In place of calculations or measurements, all entries below give a machine-learned model's estimate of what the named method would yield. Some random noise has been added.

For the W interstitial at the YS (relaxed from COD 1539528)/Si(111) interface (remark: an idealized interface), the segregation energy (negative when the best interface site is more stable than a site inside the semiconductor) expected from ML-r²SCAN is -1.0 eV.
In the case of a single Se atom replacing Ge placed at the ErSi-on-Ge(110) interface (remark: an idealized interface), the segregation energy (best interface site versus semiconductor bulk, negative values favour pile-up) from ML-r²SCAN is -3.37 eV.
Note that the ML-r²SCAN energy of segregation (dopant at the optimal interface site minus dopant in the semiconductor) for Zn at an interstitial site at the interface that Ge(100) forms with Ti (hcp) (remark: an idealized interface) is -2.60 eV.
In this work, the segregation energy (final minus initial energy as the dopant leaves the semiconductor interior for the best interface site) for a substitutional N atom located at the SiGe(100)/V boundary (remark: an idealized interface) at the ML-r²SCAN level is -4.0 eV.
The ML-r²SCAN prediction for the interface segregation energy of N substituting for Si at the interface between a-Ta₀.₈Zr₀.₂O₂.₄ and SiGe₃(001) (remark: an idealized interface; a learned potential made the glass) is -1.72 eV.
What does ML-r²SCAN give for the interfacial segregation energy of an extra Al atom between lattice sites located at the Si(100)/WSi₂ boundary (remark: an idealized interface)? -2.2 eV.
The ML-r²SCAN number for the segregation energy (negative when the best interface site is more stable than a site inside the semiconductor) of a single In atom replacing Si placed at the TiNi₂Ga-on-Si(100) interface (remark: an idealized interface) is about -1.0 eV.
Property: energy of segregation (dopant at the optimal interface site minus dopant in the semiconductor); system: Nb₃Sn on Si(100) with an interstitial vanadium atom at the interface (remark: an idealized interface); ML-r²SCAN value: about -3.1 eV.
The entry for one Sb atom in place of a host Si atom at the interface that SiGe(110) forms with Ni₂Si (remark: an idealized interface) records the ML-r²SCAN solute segregation energy (energy with the dopant at its preferred interface site less that with it in the semiconductor) as about 0.0 eV.
The table lists the ML-r²SCAN interfacial segregation energy for interstitial Cu at the interface of Si(100) with an overlayer of Au₂Ga (remark: an idealized interface) as -1.4 eV.
With ML-r²SCAN, the interface segregation energy (referenced to the dopant inside the semiconductor, negative if the best interface site attracts it) for Te on the Si sublattice located at the Si(110)/Au₂Ga boundary (remark: an idealized interface) is about -2.1 eV.
The predicted segregation energy (minimum dopant energy over interface sites minus its energy within the semiconductor) for the Au_i defect at the interface that Ge(100) forms with a-La₀.₆Al₀.₄O₁.₅ (remark: an idealized interface; a learned potential made the glass), using ML-r²SCAN, is about -2.3 eV.
We report the ML-r²SCAN bulk-to-interface transfer energy (dopant energy at the best interface site minus that in the semiconductor) for an interstitial Ti atom at the buried interface of V₃Ge-covered SiGe(110) (remark: an idealized interface) as about -2.30 eV.
[ML-r²SCAN] The best-site segregation energy for the N_Si substitutional defect at the junction of Ta₂Co and Si(100) (remark: an idealized interface) is about -2.2 eV.
Method: ML-r²SCAN; property: interface segregation energy (lowest-energy interface site minus semiconductor bulk site); structure: Te at a site normally held by Ge at the junction of Sc₃Si₅ (AlB2 type with ordered vacancies) and Ge(100) (remark: an idealized interface); value: -2.1 eV.
For a single C atom replacing Si at the interface of Ni₃Si on SiGe(100) (remark: an idealized interface), we find the ML-r²SCAN dopant segregation energy (best interface site relative to the semiconductor interior, negative if the interface is preferred) to be -0.26 eV.
